Machine-learning estimates, not calculations

ML-estimated r2SCAN+rVV10 run on P3221 SiO2(10-10) on Pcca BiGaO3(010) finished: work of separation per unit area = 1.46 J/m2
ML-estimated r2SCAN+rVV10 run on Fm-3m Ni(100) on R-3c InF3(10-14) (remark: this method failed a lab check: work of separation) finished: work of separation per unit area = 1.68 J/m2
ML-estimated r2SCAN+rVV10 run on Co2Al9(001) on a Rh(110) substrate finished: work of separation per unit area = 5.62 J/m2
ML-estimated r2SCAN+rVV10 run on MgS(100) on an orthorhombic SrZrO3(010) substrate finished: work of separation per unit area = 0.83 J/m2
ML-estimated r2SCAN+rVV10 run on YAlO3(001) on a Cs2TeCl6(110) substrate finished: work of separation per unit area = 0.45 J/m2
ML-estimated r2SCAN+rVV10 run on BiOCl(001) with a Sn(100) overlayer (remark: this method failed a lab check: a work of adhesion's change between two substrates) finished: interface separation energy = 0.29 J/m2
ML-estimated r2SCAN+rVV10 run on Ti3InN(110) on a FeSe2(010) substrate (remark: this method failed a lab check: work of separation) finished: work of separation per unit area = 3.2 J/m2
ML-estimated r2SCAN+rVV10 run on F-43m NbFeSb(110) on P31c Ge3N4(10-10) finished: work of separation per unit area = 2.86 J/m2
ML-estimated r2SCAN+rVV10 run on I4/mcm Pt3Ge(101) on I4/mcm TiSb2(110) finished: work of separation per unit area = 2.9 J/m2
ML-estimated r2SCAN+rVV10 run on Ni3Si(110) on an YbPd(111) substrate finished: work of separation per unit area = 3.26 J/m2
ML-estimated r2SCAN+rVV10 run on Ti5Si4(100) on a WN(10-12) substrate finished: work of separation per unit area = 4.55 J/m2
ML-estimated r2SCAN+rVV10 run on Cr3C2(001) on a Ca3Ti2O7(100) substrate (remark: this method failed a lab check: work of separation) finished: work of separation per unit area = 1.59 J/m2
ML-estimated r2SCAN+rVV10 run on In(110) on a GeS(100) substrate (remark: this method failed a lab check: work of separation) finished: work of separation per unit area = 0.46 J/m2
ML-estimated r2SCAN+rVV10 run on PtCoO2(0001) on a RhF3(10-14) substrate (remark: this method failed a lab check: work of separation) finished: work of separation per unit area = 3.53 J/m2
ML-estimated r2SCAN+rVV10 run on TiO(20-1) on a NiSb2(010) substrate finished: work of separation per unit area = 1.61 J/m2
ML-estimated r2SCAN+rVV10 run on MgPd(100) on a CrO2(100) substrate finished: work of separation per unit area = 2.93 J/m2
ML-estimated r2SCAN+rVV10 run on P21/m NbSe3(10-1) on Im-3m Mo(110) finished: work of separation per unit area = 1.84 J/m2
ML-estimated r2SCAN+rVV10 run on P63/mmc Pm(0001) on P-6m2 GaSe(0001) (remark: this method failed a lab check: work of separation) finished: work of separation per unit area = 1.62 J/m2
ML-estimated r2SCAN+rVV10 run on Sr-terminated SrZrO3(010) with a CoAl(110) overlayer (remark: this method failed a lab check: a work of adhesion's change between two substrates) finished: interface separation energy = 0.96 J/m2
ML-estimated r2SCAN+rVV10 run on CaCl2(100) on a CaTa4O11(10-12) substrate finished: work of separation per unit area = 0.96 J/m2
ML-estimated r2SCAN+rVV10 run on Mo2C(101) with a Ca(111) overlayer (remark: this method has passed no lab check, and failed one on pairs that react) finished: interface separation energy = 2.43 J/m2
ML-estimated r2SCAN+rVV10 run on PaAs(100) on a ScPd3(100) substrate finished: work of separation per unit area = 3.29 J/m2
ML-estimated r2SCAN+rVV10 run on C2/m CuAl(001) on P4/nmm PrSF(001) (remark: this method failed a lab check: work of separation) finished: work of separation per unit area = 1.29 J/m2
ML-estimated r2SCAN+rVV10 run on WO3(010) with a Ni(001) overlayer (remark: this method failed a lab check: a work of adhesion's change between two substrates) finished: interface separation energy = 1.11 J/m2
ML-estimated r2SCAN+rVV10 run on fcc Co(100) on a ZnO(11-20) substrate (remark: this method failed a lab check: work of separation) finished: work of separation per unit area = 1.6 J/m2
ML-estimated r2SCAN+rVV10 run on LiTl(110) on a TaTe4(100) substrate finished: work of separation per unit area = 0.82 J/m2
ML-estimated r2SCAN+rVV10 run on Lu(0001) on a Ti2C(110) substrate finished: work of separation per unit area = 3.73 J/m2
ML-estimated r2SCAN+rVV10 run on SrGa4(103) on a FeRh(110) substrate finished: work of separation per unit area = 2.43 J/m2
ML-estimated r2SCAN+rVV10 run on BAs(111)A on a SrZn2P2(0001) substrate finished: work of separation per unit area = 0.62 J/m2
ML-estimated r2SCAN+rVV10 run on P6/mmm BaAg5(11-21) on Fm-3m Ni(111) finished: work of separation per unit area = 2.37 J/m2
ML-estimated r2SCAN+rVV10 run on Mo(110) on a MgCu2(111) substrate finished: work of separation per unit area = 3.77 J/m2
ML-estimated r2SCAN+rVV10 run on P63/mmc Er(0001) on I4/mcm CoSn2(100) finished: work of separation per unit area = 2.76 J/m2